Task: estimate the ML-r2SCAN+rVV10 result for monolayer SnS on NbC(100).
Answer: unrelaxed interfacial cleavage energy 0.76 J/m^2

Task: estimate the ML-r2SCAN result for tetragonal Y-Sc-Cu compound Y2ScCu2 in P4/mbm.
Answer: predicted band-gap energy 0.00 eV

Task: estimate the ML-r2SCAN result for triclinic C6H6N2O3(2 1 0) surface in P-1.
Answer: surface energy per unit area 0.11 J/m^2

Q: What does ML-r2SCAN give for the (010) surface of Ba2La2O5 in Cmce?
A: The ionization potential is 3.55 eV.

Task: estimate the ML-r2SCAN result for neutral Vac(N) in triclinic AgC4NH3I in P-1 (N-rich).
Answer: E_form 2.19 eV

Task: estimate the ML-r2SCAN+U result for monoclinic NiSn(PO4)2 in P21/m.
Answer: enthalpy of formation -2.17 eV per atom

Q: What does ML-r2SCAN, quasi-harmonic to first order give for trigonal Zr-Co-Cu compound Zr2Co2Cu in P-31m?
A: The α_V/3 at 300 K (r2SCAN) is 10.1 ppm/°C.

Q: What does ML-r2SCAN+rVV10 with HSE06 band edges give for cubic MgS(100)/tetragonal Cu2CdSiTe4(001)?
A: The hole barrier from MgS into Cu2CdSiTe4 is -1.75 eV.

Task: estimate the ML-r2SCAN result for the (010) surface of CaRu2O5 in Pbam.
Answer: ionization potential 4.92 eV

Task: estimate the ML-r2SCAN+rVV10 with HSE06 band edges result for Mg(Au) in tetragonal KMg4In3Au2S10 in I-42m (remark: further charges may be stable).
Answer: transition level ε(+/0) measured from the VBM 1.98 eV

Q: What does ML-r2SCAN, averaged at 300 K, over all directions give for hexagonal CuBN2 in P63/mmc?
A: The average hole effective mass is 0.77 m0.

Task: estimate the ML-HSE06 with spin–orbit coupling result for AlAs1−xNx (x = 0.8125)/AlSb, coherently strained to (001)-oriented AlAs0.25Sb0.75 (remark: this method failed a lab check).
Answer: electron barrier from AlAs0.1875N0.8125 into AlSb 0.46 eV

Task: estimate the ML-r2SCAN+rVV10 on a learned potential's paths result for bismuth interstitial migration in tetragonal Bi2SSe2 in P4/nmm (ion charge: 3, path: the easiest).
Answer: E_m 0.78 eV

Task: estimate the ML-PBEsol result for tetragonal uranium chromium silicide UCr2Si2 in I4/mmm.
Answer: resistivity ρ at 300 K 68 μΩ·cm

Task: estimate the ML-r2SCAN with HSE06 band edges result for N on Te's site in SrGeTeO6 in P312 (remark: further charges may be stable).
Answer: transition level ε(0/-) measured from the VBM 2.55 eV

Task: estimate the ML-r2SCAN result for a largely disordered RuCo gate on a-HfO2, with 7 interfacial O atoms per nm² (remark: a learned potential made the glass).
Answer: work of separation with slabs frozen at the interface geometry 2.04 J/m^2

Q: What does ML-r2SCAN give for tetragonal lithium beryllium gallium arsenide LiBeGaAs2(1 1 2) surface in P-4m2?
A: The ionization potential is 4.60 eV.

Q: What does ML-r2SCAN+U give for the interchange of one Zn atom and one Mn atom in cubic Zn-Mn-Pd compound ZnMn7Pd12 in Im-3 (charge: 0)?
A: The formation energy of a close antisite pair is 0.13 eV.

Task: estimate the ML-r2SCAN+D4 result for MgCl2O3·2H2O in P21/c (remark: without LO-TO splitting).
Answer: top zone-centre optical mode 3775 cm^-1

Task: estimate the ML-HSE06+D3 result for cubic sodium cobalt antimonide Na3Co4Sb4 in I-43m.
Answer: predicted band-gap energy 0.00 eV

Task: estimate the ML-r2SCAN result for the (110) surface of Ta5Al in Cmmm.
Answer: surface energy per unit area 2.61 J/m^2

Task: estimate the ML-r2SCAN result for Ni65Si21W14 glass (remark: a learned potential made the glass).
Answer: density (d) 10.06 g cm⁻³

Task: estimate the ML-r2SCAN+rVV10 with HSE06 band edges result for Cl(O) in trigonal nickel(IV) oxide in P-3m1 (remark: further charges may be stable).
Answer: transition level ε(+/0) measured from the VBM 1.59 eV

Task: estimate the ML-r2SCAN+rVV10 result for the tetragonal ZnSb2O6(101)/orthorhombic SrSi6N8(010) interface (remark: this method failed a lab check).
Answer: work of separation 2.89 J/m^2

Q: What does ML-r2SCAN with HSE06's shift give for amorphous Si48Co36Ca16 oxynitride with 40% N (remark: a learned potential made the glass; this method failed a lab check)?
A: The predicted optical band gap (Tauc) is 3.75 eV.

Q: What does ML-r2SCAN+U give for neutral Vac(O) in triclinic iron palladium oxide Fe2PdO5 in P-1 (O-rich)?
A: The E_form is 1.79 eV.

Task: estimate the ML-r2SCAN+rVV10 result for Se41Ge36In13Sb10 glass (remark: a learned potential made the glass).
Answer: ΔE_form -0.16 eV per atom

Q: What does ML-r2SCAN+rVV10 give for the monoclinic MoTe2(001)/rhombohedral KErS2(10-14) interface (remark: this method failed a lab check)?
A: The work of separation is 0.33 J/m^2.

Task: estimate the ML-PBEsol result for trigonal Sb6Si2O9Br2 in P-3m1.
Answer: enthalpy of formation -1.53 eV per atom

Task: estimate the ML-r2SCAN result for a Hf5Ga3 contact on Si(110), with segregated Hf.
Answer: γ_int -0.05 J/m^2

Q: What does ML-DD-r2SCANH with spin-orbit coupling give for orthorhombic rubidium scandium fluoride RbScF4 in Cmcm?
A: The predicted band-gap energy is 11.26 eV.

Task: estimate the ML-r2SCAN+rVV10 result for Al8Ga4Sn3Se21 in Pmn21.
Answer: electron effective mass m* 1.16 m0